Surrogate-model predictions

[surrogate r2SCAN+rVV10] orthorhombic NiGe(101)/orthorhombic Ti₆Ge₅(010) interface: separation work = 3.08 J/m^2